Estimates, from a fitted model

# ML-estimated band gap [eV]; ML-estimated Debye temperature [K]; ML-estimated heat of formation [eV per atom]; ML-estimated total thermal conductivity [W/(cm K)]; ML-estimated hardness H [GPa]
barium lanthanum erbium sulfide Ba₃LaErS₆: 2.78, 242, -2.40, 0.0082, 2.49
Sm0.8Gd0.2CrO3: 3.12, 530, -3.18, 0.0322, 12.9
Cu₂Cd₀.₈₈Mg₀.₁₂SnS₄: 1.39, 272, -0.55, 0.0280, 2.60
Al₀.₆B₀.₄N: 5.91, 1054, -1.41, 0.252, 21.6
thallium indium tin selenide Tl₀.₉In₀.₈Sn₀.₂Se₂ (I4/mcm): 1.64, 149, -0.54, 0.00402, 1.12
R3̄ Cu₆Si₅.₄Ge₀.₆O₂₄H₁₂: 3.86, 491, -1.77, 0.0373, 5.6
Rb₂BaAs₂O₇: 4.91, 272, -2.15, 0.0137, 2.13
MgGeTeO₆: 4.46, 545, -1.92, 0.084, 7.7
sodium zinc bromide NaZn₂Br₅: 4.75, 143, -1.30, 0.0079, 0.59
MgO₀.₉₇F₀.₀₃: 7.85, 933, -3.16, 0.350, 8.6
GaAs₀.₁Sb₀.₉: 0.65, 276, -0.23, 0.121, 4.47
vanadium tungsten oxide V₂W₄O₁₁ (C2/c): 0.50, 453, -2.23, 0.079, 13.4
NaSbO2: 2.82, 287, -1.68, 0.0282, 2.35
strontium calcium zinc phosphide SrCaZnP₂: 1.75, 353, -1.10, 0.0251, 4.97
Co₀.₃Cr₀.₇SeO₄: 2.73, 413, -1.34, 0.0325, 6.1
bismuth nickel manganese oxide Bi₂NiMnO₆: 1.39, 331, -1.47, 0.0193, 6.4
NaSb₃S₆Fe: 1.04, 232, -0.50, 0.0099, 1.29
MnV₁.₉₄P₀.₀₆TeO₇: 1.98, 362, -2.09, 0.0182, 5.9
P63 Bi2.6Ru0.4BTeO9: 1.99, 289, -1.54, 0.0131, 5.1
RbDy₂Cl₆.₃Br₀.₇: 5.78, 174, -2.52, 0.0072, 0.84
AlN₀.₉₉₉₇O₀.₀₀₀₃: 6.12, 971, -1.64, 2.69, 17.9
Rb2Si3ZnSe8: 3.03, 182, -0.92, 0.0075, 1.94
K₂AgBiBr₂.₅₉Cl₃.₄₁: 2.52, 154, -1.34, 0.00364, 0.63
Ge₀.₉V₀.₁O₂: 3.58, 483, -1.97, 0.075, 9.1
Ga₀.₉₄In₀.₀₆As₀.₀₇₉Sb₀.₉₂₁: 0.64, 268, -0.21, 0.083, 4.15
Li₂CdSn₀.₁Si₀.₉S₄: 3.50, 314, -1.13, 0.0236, 2.32
MgSe₀.₅Te₀.₅: 3.47, 224, -1.27, 0.052, 1.22
Ag6As0.95V0.05O5Cl: 1.80, 187, -0.63, 0.0071, 1.44
thulium chromium nitride TmCrN₃: 1.28, 467, -1.01, 0.070, 11.2
zirconium palladium lead sulfide ZrPd₀.₀₃Pb₀.₉₇S₃ (Pnma): 1.35, 219, -1.29, 0.0112, 1.59
Sr(GaSe₂)₂: 2.93, 223, -1.23, 0.0143, 2.23
Sr₃LiBeSbO₇: 4.67, 444, -2.75, 0.0149, 6.6